{"formula": "Li3TaS4", "sg": "P-43m", "xc": "ML-r2SCAN", "Tr(κL)/3 of the isotopically pure material at 300 K (BTE, r2SCAN functional) [W m-1 K-1]": 2.3}
{"formula": "(10-10) IrPt7Bi2Sb6 surface", "sg": "P-3m1", "xc": "ML-r2SCAN", "energy of sulfur adsorption with the regularized-restored SCAN (r²SCAN) functional [eV]": -0.5}